Rough figures, taken from calculations and perturbed at random.

If you need the binding energy (positive if they attract) (between neutral defects) for a phosphorus–rhenium defect pair (P_S–Re_Mo) in 2H-molybdenum disulphide (remark: the donor level of Re_Mo is probably too deep), approximate HSE06 gives about 1.24 eV.
The binding energy (positive if they attract) (between neutral defects) for a vacancy–vacancy defect pair (V_O–V_Si) in zircon (ZrSiO4) (remark: v_O–v_Si can rearrange into a lower defect; v_Si(0) can rearrange into a lower defect; the host may rearrange around v_Si(0); v_Si can rearrange into a lower defect), according to approximate HSE06, is 6.02 eV.
Note that the approximate HSE06 binding energy (positive if they attract) (between neutral defects) for Al on Zr's site next to Ca on Zr's site in monoclinic ZrO2 (P21/c) (remark: the host may rearrange around Al_Zr–Ca_Zr(0); the host may rearrange around Ca_Zr(0)) is about 1.3 eV.
Density functional theory with approximate HSE06 puts the binding energy (positive if they attract) (between neutral defects) for a nitrogen–hydrogen defect pair (N_O–H_i) in zinc oxide at about 2.26 eV.
We report the approximate HSE06 binding energy (positive if they attract) (between neutral defects) for In on Si's site next to Se on Si's site in diamond cubic Si (Fd-3m) as 2.40 eV.
For the binding energy (positive if they attract) (between neutral defects) of a defect pair of a substitutional fluorine impurity at the carbon site and a substitutional vanadium impurity at the silicon site in 4H-silicon carbide (P63mc, hexagonal), approximate HSE06 yields 2.20 eV.
Next is N on Se's site next to N on Se's site in zinc-blende ZnSe (F-43m), where approximate HSE06 puts the binding energy (positive if they attract) (between neutral defects) at 0.19 eV.
Question: For a chlorine–nitrogen defect pair (Cl_O–N_O) in alpha-aluminum oxide (R-3c, rhombohedral), what is the binding energy (positive if they attract) (between neutral defects) in approximate HSE06? Answer: 5.85 eV.
For a fluorine–vacancy defect pair (F_O–V_Mg) in magnesium oxide, the binding energy (positive if they attract) (between neutral defects) at the approximate HSE06 level of theory is about 7.1 eV.
The entry for a bismuth–fluorine defect pair (Bi_Si–F_i) in silicon records the approximate HSE06 binding energy (positive if they attract) (between neutral defects) as 1.48 eV.
We consider an arsenic–phosphorus defect pair (As_Si–P_Si) in zinc-blende Si0.5Ge0.5 (chemically ordered alloy) (remark: As_Si–P_Si(+1) can rearrange into a lower defect; As_Si–P_Si can rearrange into a lower defect; P_Si(+1) can rearrange into a lower defect), for which the approximate HSE06 binding energy (positive if they attract) (between neutral defects) is -0.05 eV.
